Properties predicted by machine learning.

According to ML-r²SCAN, ZrSc₅P₆ (C2/m, #12) has a bare plasma frequency ωpl of 3.70 eV.

At the ML-r²SCAN level, YSrSe₂ (R3̄m, #166) shows a bare plasma frequency ωpl of 4.25 eV.

At the ML-r²SCAN level, Pt₅Mn₂Li (Cmmm, #65) shows a bare plasma frequency ωpl of 4.51 eV.

According to ML-r²SCAN, AlPd₄La (P4/mmm, #123) has a bare plasma frequency ωpl of 4.53 eV.

According to ML-r²SCAN, Rh₈Mg₃Ba (R3m, #160) has a bare plasma frequency ωpl of 4.24 eV.

At the ML-r²SCAN level, Zn₂LiCs₃F₉ (P3̄m1, #164) shows a bare plasma frequency ωpl of 0.66 eV.

At the ML-r²SCAN level, LaPdZn2Sc (Imm2) shows a bare plasma frequency ωpl of 3.76 eV.

At the ML-r²SCAN+rVV10 level, La₃AsS₂ (I4/mmm, #139) shows a bare plasma frequency ωpl of 4.73 eV.